Task: estimate the ML-HSE06+SOC result for the Ge–Si0.28125Ge0.65625Sn0.0625 heterointerface, strained to Ge0.90625Sn0.09375 (001) (remark: this method failed a lab check).
Answer: VBO (first layer relative to the second layer) 0.1 eV